Values estimated by a neural network for real and hypothetical materials (not first-principles results):

At the ML-r²SCANh level, Mn3ZnCd2Si6S12 (space group C2/m) shows an εs of 10.1.
According to ML-r²SCAN, NaGeTaO5 (space group P21/c) has an εs of 17.9.
At the ML-r²SCANh level, Sr3ZnSi3P6Te (space group R3) shows an εs of 16.2.
At the ML-r²SCAN level, the rubidium calcium hydride Rb2CaH4 (space group I4/mmm) shows an εs of 8.0.
At the ML-r²SCAN level, LiScSiO4 (space group Pc) shows an εs of 9.7.
At the ML-r²SCAN and r²SCAN+rVV10 level, Na7La2Mo7Se7S10 (space group P-1) shows an εs of 14.8.
At the ML-r²SCAN+rVV10 level, Cs2Rb2PAu2Se (space group P-1) shows an εs of 9.8.
At the ML-r²SCAN level, YGaSeO6 (space group P-31c) shows an εs of 13.1.
According to ML-r²SCAN+U, with HSE06's ε∞, VCo2SbO8 (space group P2_1/m) has an εs of 21.9.
According to ML-r²SCAN+U and HSE06, the cesium nickel fluoride Cs4Ni3F10 (space group Cmce) has an εs of 6.52.
At the ML-r²SCAN+U and HSE06 level, SrTaGd2O7 (space group P-1) shows an εs of 20.3.
At the ML-r²SCAN level, the aluminum gallium bismuth oxide Al2Ga9BiO18 (space group P4/mmm) shows an εs of 18.5.
According to ML-r²SCAN, Ca2Y2O5 (space group P-3m1) has an εs of 16.9.
According to ML-r²SCAN+U and HSE06, Co2Sb2O5 (space group P-1) has an εs of 11.1.
At the ML-r²SCANh level, ordered ZnSi0.5Ge0.5Sb0.5P1.5 (space group C2) shows an εs of 12.4.
According to ML-r²SCAN+U+rVV10 and HSE06, the manganese tantalum fluoride MnTa2F12 (space group I4cm) has an εs of 5.82.